Rough figures, taken from calculations and perturbed at random.

The metastable Ec − ε(−/2−) for Al on Zn's site next to a vacancy of Ga in InGaZnO4 (P2/m, an ordered alloy) (remark: Al_Zn–v_Ga(-2) can rearrange into a lower defect; Al_Zn–v_Ga can rearrange into a lower defect), according to approximate HSE06 hybrid DFT, is 1.35 eV.
In the case of the S–vacancy complex (SO–VO) in ZnO, the metastable Ec − ε(2+/+) from approximate HSE06 hybrid DFT is 0.53 eV.
The predicted metastable Ec − ε(−/2−) for the C–Sc complex (CO–ScZr) in monoclinic ZrO2 (No. 14), using approximate HSE06 hybrid DFT, is 1.59 eV.
The predicted metastable Ec − ε(2−/3−) for the Ga–Mg complex (GaTi–MgTi) in rutile TiO2 (No. 136) (remark: sensitive to the host's soft mode), using approximate HSE06 hybrid DFT, is 3.44 eV.
For the metastable Ec − ε(8+/7+) for the S–W complex (SO–WHf) in baddeleyite-type HfO2 (remark: S_O–W_Hf(+8) may not be converged; the host may rearrange around S_O–W_Hf(+8); a level of S_O–W_Hf may be missing), the approximate HSE06 hybrid DFT value is 3.71 eV.
The approximate HSE06 hybrid DFT result for the metastable Ec − ε(2−/3−) of the F–vacancy complex (FO–VZr) in monoclinic ordered Hf0.5Zr0.5O2 (No. 7, ordered alloy) (remark: F_O–v_Zr can rearrange into a lower defect) is about 4.20 eV.
For a system consisting of Al on Si's site next to F on C's site in 4H-SiC (P63mc), the approximate HSE06 hybrid DFT metastable donor ionization energy (+/0) is about 1.7 eV.
Estimated metastable donor ionization energy (+/0) for N on O's site next to Si on Hf's site in monoclinic HfO2 (P21/c) (approximate HSE06 hybrid DFT): about 3.7 eV.
Question: For the Zr–vacancy complex (ZrIn–VIn) in cubic In2O3, what is the metastable Ec − ε(0/−) in approximate HSE06 hybrid DFT? Answer: about 0.05 eV.
The value we adopt for the approximate HSE06 hybrid DFT metastable Ec − ε(7+/6+) of the Al–S complex (AlHf–SO) in monoclinic HfO2 (No. 14) (remark: Al_Hf–S_O(+7) has rearranged away from the named sites; the host may rearrange around Al_Hf–S_O(+7); Al_Hf–S_O(+7) may not be converged; a level of Al_Hf–S_O may be missing) is about 4.4 eV.
[approximate HSE06 hybrid DFT] The metastable Ec − ε(3+/2+) for the Hf–vacancy complex (HfSi–VN) in β-Si3N4 (No. 176) is about 5.2 eV.
For the C–Ge complex (CAl–GeAl) in alpha-Al2O3 (No. 167) (remark: C_Al–Ge_Al(-6) has rearranged away from the named sites; some electrons of C_Al–Ge_Al(-6) may be the host's own; C_Al–Ge_Al(-6) may not be converged), we find the approximate HSE06 hybrid DFT metastable Ec − ε(5−/6−) to be 1.0 eV.
The metastable Ec − ε(0/−) that approximate HSE06 hybrid DFT assigns to the Sr vacancy (VSr) in antiferrodistortive SrTiO3 (remark: sensitive to the host's soft mode; the perfect host can distort, which the reference lacks; the host may rearrange around v_Sr(0)) is 3.1 eV.
What does approximate HSE06 hybrid DFT give for the metastable Ec − ε(2+/+) of the N–vacancy complex (NO–VMg) in MgO (remark: N_O–v_Mg can rearrange into a lower defect)? 5.6 eV.
System: S on O's site in monoclinic HfO2 (P21/c); functional: approximate HSE06 hybrid DFT; metastable Ec − ε(4+/3+): 3.65 eV.
Evaluating the metastable Ec − ε(2+/+) for As on Ga's site next to As on Ga's site in zinc-blende GaAs (F-43m) with approximate HSE06 hybrid DFT gives 0.58 eV.
The table lists the approximate HSE06 hybrid DFT metastable Ec − ε(0/−) for the Hf–vacancy complex (HfAl–VAl) in rhombohedral perovskite LaAlO3 as about 4.21 eV.
